Estimates for ideal, clean interfaces

formula	method	remark	interfacial work of separation [J m⁻²]
orthorhombic AlGaN2(110) [wurtzite (10-10)]/4H SiC(10-10) stack	ML-estimated r²SCAN+rVV10	-	2.78
cubic FeNi3(100)/orthorhombic CaH2(001) stack	ML-estimated r²SCAN+rVV10	this method failed a lab check: work of separation	1.8
tetragonal BaCu2O2(001)/Ruddlesden-Popper Ba2ZrS4(001) stack	ML-estimated r²SCAN+rVV10	-	1.07
Pm-3m CoGa(111) on P-31m Ta2N(0001)	ML-estimated r²SCAN+rVV10	-	5.26
hexagonal WSe2(0001)/Ruddlesden-Popper Ba2ZrS4(110) stack	ML-estimated r²SCAN+rVV10	-	0.24
cubic ZrB12(110)/rhombohedral RbErO2(10-14) stack	ML-estimated r²SCAN+rVV10	this method failed a lab check: work of separation	1.63
cubic Ca(100)/orthorhombic ZrPtGe(100) stack	ML-estimated r²SCAN+rVV10	-	2.74
rock-salt ThP(100)/InSe(0001) (P63/mmc) stack	ML-estimated r²SCAN+rVV10	this method failed a lab check: work of separation	0.62